ML-r2SCAN+rVV10 predicts that C16H15ClN2O2S (No. 2) has a minimum lattice thermal conductivity of 0.88 W/(m K).
ML-DFT (r2SCAN) gives Mg1 N1 Ni3 (No. 221) (remark: probably metallic, and in good metals electrons carry most of the heat) a minimum lattice thermal conductivity of 1.48 W/(m K).
ML-DFT (r2SCAN) predicts that BaY3Al8 (R3m) (remark: probably metallic, and in good metals electrons carry most of the heat) has a minimum lattice thermal conductivity of 0.95 W/(m K).
ML-DFT (r2SCAN) predicts that Rh3La4 (C2/m) (remark: probably metallic, and in good metals electrons carry most of the heat) has a minimum lattice thermal conductivity of 0.386 W/(m K).
ML-DFT (r2SCAN) predicts that Ho3Ta4Pd4 (Immm) (remark: probably metallic, and in good metals electrons carry most of the heat) has a minimum lattice thermal conductivity of 0.593 W/(m K).
ML-DFT (r2SCAN) gives Bi4 Mg1 Te7 (No. 164) a minimum lattice thermal conductivity of 0.314 W/(m K).
ML-DFT (r2SCAN) predicts that Na1 O8 Ru4 (No. 87) (remark: probably metallic, and in good metals electrons carry most of the heat) has a minimum lattice thermal conductivity of 1.27 W/(m K).
ML-r2SCAN+U gives Ir1 O5 Ru1 (No. 20) (remark: probably metallic, and in good metals electrons carry most of the heat) a minimum lattice thermal conductivity of 1.53 W/(m K).
ML-DFT (r2SCAN) gives Y9Hf2N13 (P4/mmm) (remark: probably metallic, and in good metals electrons carry most of the heat) a minimum lattice thermal conductivity of 1.34 W/(m K).
ML-DFT (r2SCAN) gives Ag1 Ir1 Mn1 O1 (No. 129) (remark: probably metallic, and in good metals electrons carry most of the heat) a minimum lattice thermal conductivity of 0.812 W/(m K).
ML-r2SCAN+U gives As1 Mn1 O6 Te1 (No. 60) a minimum lattice thermal conductivity of 1.55 W/(m K).
ML-DFT (r2SCAN) gives Au1 Co1 Ru1 Ti1 (No. 47) (remark: probably metallic, and in good metals electrons carry most of the heat) a minimum lattice thermal conductivity of 1.04 W/(m K).
ML-r2SCAN+rVV10 gives DySnSb4 (Fm-3m) (remark: probably metallic, and in good metals electrons carry most of the heat) a minimum lattice thermal conductivity of 0.427 W/(m K).
ML-DFT (r2SCAN) gives Al2TeO6 (Pnnm) a minimum lattice thermal conductivity of 2.08 W/(m K).
ML-DFT (r2SCAN) predicts that Ba2 Mg3 Pt2 (No. 217) (remark: probably metallic, and in good metals electrons carry most of the heat) has a minimum lattice thermal conductivity of 0.412 W/(m K).
ML-r2SCAN+rVV10 predicts that Ag1 B7 H6 N5 (No. 14) has a minimum lattice thermal conductivity of 1.17 W/(m K).
ML-DFT (r2SCAN) predicts that Co1 Cu1 In1 O1 (No. 216) (remark: probably metallic, and in good metals electrons carry most of the heat) has a minimum lattice thermal conductivity of 0.93 W/(m K).
ML-DFT (r2SCAN) predicts that Cr2 Ni2 Sn1 (No. 127) (remark: probably metallic, and in good metals electrons carry most of the heat) has a minimum lattice thermal conductivity of 1.06 W/(m K).
ML-r2SCAN+U gives O9 Sr3 V1 Zr2 (No. 164) a minimum lattice thermal conductivity of 1.58 W/(m K).
ML-DFT (r2SCAN) predicts that YNb2Al9 (C2/m) (remark: probably metallic, and in good metals electrons carry most of the heat) has a minimum lattice thermal conductivity of 1.36 W/(m K).
ML-r2SCAN+U predicts that Mg2NbFePbO7 (P1) has a minimum lattice thermal conductivity of 1.38 W/(m K).
ML-DFT (r2SCAN) predicts that In12 K1 Ni3 Sc8 (No. 69) (remark: probably metallic, and in good metals electrons carry most of the heat) has a minimum lattice thermal conductivity of 0.626 W/(m K).
ML-r2SCAN+U predicts that GeNiSeLa6 (P42nm) (remark: probably metallic, and in good metals electrons carry most of the heat) has a minimum lattice thermal conductivity of 0.377 W/(m K).
ML-DFT (r2SCAN) gives Co3 Mg1 Sc5 (No. 193) (remark: probably metallic, and in good metals electrons carry most of the heat) a minimum lattice thermal conductivity of 0.85 W/(m K).
ML-r2SCAN+rVV10 predicts that Hg1 Mg1 Se4 Zn2 (No. 121) has a minimum lattice thermal conductivity of 0.504 W/(m K).
ML-DFT (r2SCAN) predicts that Cu2 Ir4 Y3 (No. 12) (remark: probably metallic, and in good metals electrons carry most of the heat) has a minimum lattice thermal conductivity of 0.657 W/(m K).
ML-DFT (r2SCAN) gives Al7 Au3 Ge2 Ir1 Rh2 Zn2 (No. 156) (remark: probably metallic, and in good metals electrons carry most of the heat) a minimum lattice thermal conductivity of 0.765 W/(m K).
ML-r2SCAN+rVV10 gives Ni20H20S2 (Pca21) (remark: probably metallic, and in good metals electrons carry most of the heat) a minimum lattice thermal conductivity of 1.62 W/(m K).
ML-DFT (r2SCAN) gives Pd3Te2 (P21/m) (remark: probably metallic, and in good metals electrons carry most of the heat) a minimum lattice thermal conductivity of 0.519 W/(m K).
ML-DFT (r2SCAN) predicts that Ba2 Ge4 Pd3 Zn1 (No. 115) (remark: probably metallic, and in good metals electrons carry most of the heat) has a minimum lattice thermal conductivity of 0.582 W/(m K).
ML-DFT (r2SCAN) predicts that LaTiNi2Si2 (P-3m1) (remark: probably metallic, and in good metals electrons carry most of the heat) has a minimum lattice thermal conductivity of 1.10 W/(m K).
ML-DFT (r2SCAN) predicts that Hf4 Ir5 Nb1 (No. 123) (remark: probably metallic, and in good metals electrons carry most of the heat) has a minimum lattice thermal conductivity of 0.741 W/(m K).